crystal & symmetry & functional & static relative permittivity \\
\hline
rhombohedral HgBi$_2$Se$_2$S$_2$ & R$\bar{3}$m & ML-r2SCAN & 59.8 \\